Output of a DFT surrogate for possibly hypothetical materials.

Within ML-r2SCAN, Zr2Ga3SnTeS (R3) is found to have an enthalpy of formation of -0.7 eV per atom.